Machine-learning estimates, not calculations

[surrogate HSE] zircon-type HfSiO4, defect pair of aluminum replacing hafnium and zirconium replacing hafnium: binding energy (positive if they attract) (Al_Hf(-1) + Zr_Hf(0) → Al_Hf–Zr_Hf(-1)) = 0.04 eV
[surrogate HSE] cubic BAs [F-43m], defect pair of lanthanum replacing boron and the lithium interstitial: binding energy (positive if they attract) (La_B(0) + Li_i(+1) → La_B–Li_i(+1)) = 0.45 eV
[estimated HSE] InP [F-43m], germanium interstitial migration, zinc-blende, +4 charge state: migration barrier = 2.05 eV
[ML-estimated HSE] diamond-cubic Ge [Fd-3m], defect pair of a substitutional chlorine dopant and a substitutional antimony dopant: binding energy (positive if they attract) (Cl_Ge(-1) + Sb_Ge(+1) → Cl_Ge–Sb_Ge(0)) = 1.15 eV
[estimated r²SCAN] MgO [Fm-3m], germanium–vacancy pair moving on the magnesium sublattice, rock-salt, neutral: migration barrier = 2.63 eV
[surrogate r²SCAN] ZrO2 [P21/c], cadmium interstitial migration, monoclinic, +2 charge state: migration barrier = 2.41 eV
[ML-r²SCAN] ZnS [F-43m], platinum interstitial migration, zinc-blende, +2 charge state: migration barrier = 0.93 eV
[estimated HSE] zinc-blende AlAs, defect pair of germanium replacing aluminum and tungsten replacing aluminum: binding energy (positive if they attract) (Fermi level at the conduction band's bottom) = 0.39 eV
[ML-HSE] cubic Sc2O3 [Ia-3], Ga on Sc's site next to Mg on Sc's site: binding energy (positive if they attract) (Ga_Sc(0) + Mg_Sc(0) → Ga_Sc–Mg_Sc(0)) = 0.24 eV
[surrogate HSE] monoclinic HfO2 [P21/c], Be on Hf's site next to C on O's site (remark: shallow levels aren't counted): transition level above valence band (+2/0) = 3.51 eV
[surrogate HSE] beta-Si3N4, defect pair of germanium replacing silicon and interstitial nitrogen: binding energy (positive if they attract) (Ge_Si(0) + N_i(0) → Ge_Si–N_i(0)) = 0.03 eV
[estimated HSE] 3C-SiC [F-43m], B on C's site next to interstitial O: binding energy (positive if they attract) (B_C(0) + O_i(0) → B_C–O_i(0)) = 1.55 eV